Estimates, from a fitted model

Columns: ML-estimated polycrystalline shear modulus [GPa]; ML-estimated volume per atom [Å³]; ML-estimated Young's modulus [GPa]
Ni0.94Ir0.06 87 11.1 228
Ta5SnB2 131 14.9 327
AgTi8 46.0 17.4 121
N10Mo3O24 10.6 13.8 26.4
FeEr3C3 69 15.2 174
S2Nb2O11 36.4 13.2 89
Ca4BaSe5 31.1 28 75
Pd3Mg10O16 79 10.3 206
Mn3Si0.92Ge0.08 78 11.9 209
EuSbO4 66 13.0 172
FeTa4N3 149 11.7 378
MnGaRh2 73 13.8 192
Fe0.98Ni0.02 78 11.8 200
monoclinic La2Ir0.92Ge6.08 [C2/m] 48.0 21 124
Pd3Cr 64 14.5 178
orthorhombic SmNdO3 [Pnma] 66 15.2 168
VCu4S4 32.5 17.5 84
B0.9Al0.1 169 7.8 387
Pd0.3S0.7 [Fm-3m] 24.3 19.2 61
Ni4Sb10.4Sn1.6 40.4 23 106
Co2GaSm5SrO13 75 12.2 187
WPdFe4Sc 72 13.8 196
Ti3Si0.2Sn0.8C2 120 13.0 286
CaNaF3 31.9 13.8 78